Approximate values from a learned model for real and hypothetical materials (not simulated directly)

| Crystal | Symmetry | System | Functional | Remark | Result |
|---|---|---|---|---|---|
| 1L-SnS/iridium(111) interface | - | - | ML-r²SCAN+rVV10 with HSE06 band edges | this method failed a lab check | electron barrier 0.96 eV |
| Pd in Ru at 600 K | - | - | ML-r²SCAN | - | free energy of segregation to grain boundaries -0.38 eV |
| monoclinic B<sub>4</sub>IrO<sub>12</sub>Rh<sub>3</sub> | P2<sub>1</sub> | - | ML-r²SCANh | - | predicted band gap 2.23 eV |
| AlTaO3 | P321 | - | ML-r²SCAN | - | predicted band gap 1.31 eV |
| trigonal Se<sub>10</sub>Ti<sub>2</sub>WZr<sub>2</sub> | P-31m | - | ML-r²SCAN+rVV10 | - | bulk modulus 36.0 GPa |
| triclinic C<sub>12</sub>H<sub>12</sub>O<sub>2</sub>S | P1 | - | ML-r²SCAN+rVV10 | - | hole mass 8.2 m_e |
| orthorhombic In<sub>4</sub>MnRu | Pmmm | - | ML-r²SCAN | - | energy of formation -0.09 eV/atom |
| a-C-B-Co (21 at.% B and 7 at.% Co, balance C) | - | - | ML-r²SCAN | a learned potential made the glass; the modulus is about 15% above a fully relaxed glass's | Young's modulus 207 GPa |
| amorphous lead aluminum oxide (Al/(Pb+Al) = 0.28) | - | - | ML-r²SCAN | a learned potential made the glass | static dielectric constant 17.1 |
| CaY2O4 | Fd-3m | interstitial O | ML-r²SCAN with HSE06 band edges | further charges may be stable | transition level above valence band (+1/0) 0.76 eV |
| orthorhombic NbSc<sub>14</sub>Zr | Amm2 | (102)-oriented surface | ML-r²SCAN | - | work function 3.36 eV |
| monoclinic S<sub>8</sub>Sb<sub>3</sub>Te<sub>2</sub> | C2/m | (10-1)-oriented surface | ML-r²SCAN+rVV10 | - | surface energy 0.19 J/m2 |
| amorphous P0.7Sc0.3O2.2 on monolayer MoTe2 | - | - | ML-r²SCAN with hybrid band edges | a learned potential made the glass; this method failed a lab check | electron barrier 2.26 eV |
| barium titanate/K<sub>0.5</sub>Ag<sub>0.5</sub>Ta<sub>0.5</sub>Nb<sub>0.5</sub>O<sub>3</sub> grown on NdScO<sub>3</sub>(001) | - | - | an ML model of a dielectric-dependent hybrid + spin-orbit coupling | this method failed a lab check | hole barrier from the first layer into the second 0.02 eV |
| orthorhombic Al<sub>4</sub>CaO<sub>7</sub> | Pnma | - | ML-r²SCAN | - | static permittivity 8.6 |
| orthorhombic Cl<sub>4</sub>CsF<sub>4</sub>Fe<sub>2</sub>K<sub>3</sub> | P2<sub>1</sub>2<sub>1</sub>2<sub>1</sub> | V<sub>F</sub><sup>0</sup> defect, in the fluorine-rich limit | ML-r²SCAN+U | - | defect formation energy 5.68 eV |
| hexagonal Be<sub>5</sub>CuHf<sub>3</sub> | P-62m | (30-32)-oriented surface | ML-r²SCAN | - | surface energy 2.36 J/m2 |
| In<sub>0.75</sub>Al<sub>0.25</sub>As<sub>0.625</sub>P<sub>0.375</sub>/aluminum phosphide grown on Ge<sub>0.875</sub>Sn<sub>0.125</sub>(110) | - | - | ML-HSE06 + spin-orbit coupling | this method failed a lab check | hole barrier from the first layer into the second 0.63 eV |
| NbNi<sub>3</sub>/β-Ga<sub>2</sub>O<sub>3</sub>(001) interface | - | - | ML-r²SCAN with HSE06 band edges | this method failed a lab check | electron barrier 0.36 eV |
| VPd<sub>3</sub>/4H-SiC(000-1) interface | - | - | ML-r²SCAN | - | interface energy 0.88 J/m² |
| Tl(0001) on TiSi(001) (FeB structure) | - | - | ML-r²SCAN+rVV10 | this method failed a lab check | work of separation 1.27 J/m² |
| tetragonal AgP<sub>2</sub>Pd<sub>4</sub>Sn | P4/mmm | - | ML-HSE06 | - | predicted band gap 0.00 eV |
| cubic MoNb<sub>6</sub>Ru | Pm-3 | (211)-oriented surface | ML-r²SCAN | - | work function 3.89 eV |
| gallium nitride/a-Be<sub>0.7</sub>Y<sub>0.3</sub>O<sub>1.15</sub> interface | - | - | ML-r²SCAN with hybrid band edges | a learned potential made the glass; this method failed a lab check | electron barrier 2.21 eV |
| monoclinic BiBrMnSe<sub>2</sub> | C2/m | - | ML-HSE06 | - | predicted band gap 2.00 eV |
| β-Al<sub>1.5</sub>Ga<sub>0.5</sub>O<sub>3</sub>/β-AlIn<sub>0.5</sub>Ga<sub>0.5</sub>O<sub>3</sub> grown on β-Al<sub>0.75</sub>In<sub>0.25</sub>GaO<sub>3</sub>(010) | - | - | an ML model of a dielectric-dependent hybrid + spin-orbit coupling | this method failed a lab check | hole barrier from the first layer into the second -0.10 eV |
| hexagonal Ca<sub>3</sub>Nb<sub>5</sub> | P6<sub>3</sub>/mcm | (0001)-oriented surface | ML-r²SCAN | - | surface energy 0.71 J/m2 |
| monoclinic KLuMoO<sub>11</sub>W<sub>2</sub> | C2/m | - | ML-HSE06 | - | predicted band gap 4.71 eV |
| monoclinic C<sub>5</sub>Sc<sub>4</sub>Ti<sub>2</sub> | C2/m | (001)-oriented surface | an ML model of the study of adsorption in HSE06 (starting from r²SCAN's structures) | - | adsorption energy of F by HSE06 -2.81 eV |
| gold(111)/zinc metagermanate (0001) interface | - | - | ML-r²SCAN+rVV10 with HSE06 band edges | this method failed a lab check | electron barrier 1.95 eV |
| bismuth dioxide (100) covered by Cu<sub>3</sub>VS<sub>4</sub>(110) | - | - | ML-r²SCAN+rVV10 with HSE06 band edges | - | valence offset (film less substrate) 1.51 eV |
| Pbam Pb3O4(100) on Pm-3m BaSiO3(100) | - | - | ML-r²SCAN+rVV10 | this method failed a lab check | work of separation 1.10 J/m² |